# Estimates from a network trained on simulations for materials that may not exist (not simulated directly)

compound	space group	system	method	adsorption energy of H by BEEF-vdW [eV]
hafnium aluminum carbide (Hf4Al4C7)	P-3m1, no. 164	(01-11) slab	ML-BEEF-vdW, on RPBE's structures	-0.74